{"formula": "InGa3Fe2Co2", "sg": "P4/mmm", "xc": "ML-r²SCAN", "solar absorptance of an opaque sample [%]": 45.8}
{"formula": "Sr2Pd3AgGa4", "sg": "P-4m2, No. 115", "xc": "ML-r²SCAN", "root-mean-square Fermi velocity [×10⁵ m/s]": 6.21}
{"formula": "La3PdO", "sg": "Pnma, No. 62", "xc": "ML-r²SCAN", "longitudinal wave speed cL [km s⁻¹]": 3.72}
{"formula": "SrPbHf2O6", "sg": "P-1, No. 2", "xc": "ML-r²SCAN", "atomisation energy per atom [eV atom⁻¹]": 6.65}